Calculated results with some random noise added

compound, space group, system, method, remark, result
monoclinic HfO2, -, Zr on Hf's site next to interstitial Li, approximate HSE06, some electrons of Zr_Hf–Li_i(0) may be the host's own; some electrons of Zr_Hf–Li_i(-1) may be the host's own, position of the 0/-1 level above the VBM 5.22 eV
wurtzite ZnO, P63mc, interstitial hydrogen beside fluorine replacing an oxygen atom, approximate HSE06, F_O–H_i(+2) is lower with its parts further apart, binding energy with the Fermi level at the valence band's top -0.62 eV